Values estimated by a neural network for materials that may not exist

interface of Si0.625Ge0.25Sn0.125 with InGaAs (56.25% In) on a (110) Ge substrate
functional: ML-HSE06 + SOC
remark: this method failed a lab check
hole barrier from Si0.625Ge0.25Sn0.125 into In0.5625Ga0.4375As: 0.02 eV

interface of SiGe (12.5% Ge) with Si0.78125Ge0.15625Sn0.0625 on a (001) Si0.375Ge0.625 substrate
functional: ML-HSE06 + SOC
remark: this method failed a lab check
hole barrier from Si0.875Ge0.125 into Si0.78125Ge0.15625Sn0.0625: -0.07 eV

interface of Zn0.375Mg0.625S0.5625Te0.4375 with InAlAs (18.75% In) on a (001) InP substrate
functional: ML-HSE06 + SOC
remark: this method failed a lab check
hole barrier from Zn0.375Mg0.625S0.5625Te0.4375 into In0.1875Al0.8125As: -0.54 eV

GaSb/Al0.75Ga0.25As0.5Sb0.5 on InAs(001)
functional: ML-HSE06 + SOC
remark: this method failed a lab check
hole barrier from GaSb into Al0.75Ga0.25As0.5Sb0.5: 0.52 eV

interface of Ge with SiGe (84.375% Ge) on a (001) Ge0.9Sn0.1 substrate
functional: ML-HSE06 + SOC
remark: this method failed a lab check
hole barrier from Ge into Si0.15625Ge0.84375: 0.08 eV

interface of CdSe with AlGaSb (18.75% Al) on a (001) In0.125Al0.875Sb substrate
functional: ML-HSE06 + SOC
remark: this method failed a lab check
hole barrier from CdSe into Al0.1875Ga0.8125Sb: -1.33 eV

In0.0625Al0.5625Ga0.375As/AlAs0.5P0.5 on GaAs(001)
functional: ML-HSE06 + SOC
remark: this method failed a lab check
hole barrier from In0.0625Al0.5625Ga0.375As into AlAs0.5P0.5: 0.47 eV

interface of Al0.5Ga0.5As0.625P0.375 with In0.75Ga0.25As0.3125P0.6875 on a (001) InP substrate
functional: ML-HSE06 + SOC
remark: this method failed a lab check
hole barrier from Al0.5Ga0.5As0.625P0.375 into In0.75Ga0.25As0.3125P0.6875: 0.09 eV

GaAs0.25Sb0.75/In0.25Al0.6875Ga0.0625P on Al0.875Ga0.125P(001)
functional: ML-HSE06 + SOC
remark: this method failed a lab check
hole barrier from GaAs0.25Sb0.75 into In0.25Al0.6875Ga0.0625P: 1.90 eV

Al0.6875Ga0.3125Sb/In0.25Al0.75As0.875Sb0.125 on InP(001)
functional: ML-HSE06 + SOC
remark: this method failed a lab check
hole barrier from Al0.6875Ga0.3125Sb into In0.25Al0.75As0.875Sb0.125: 0.80 eV

interface of Ge with Zn0.25Mg0.75S0.6875Se0.3125 on a (001) InP substrate
functional: ML-HSE06 + SOC
remark: this method failed a lab check
hole barrier from Ge into Zn0.25Mg0.75S0.6875Se0.3125: 2.31 eV

interface of GaAsSb (50% Sb) with Hg0.0625Cd0.375Mg0.5625S on a (001) InP substrate
functional: ML-HSE06 + SOC
remark: this method failed a lab check
hole barrier from GaAs0.5Sb0.5 into Hg0.0625Cd0.375Mg0.5625S: 2.10 eV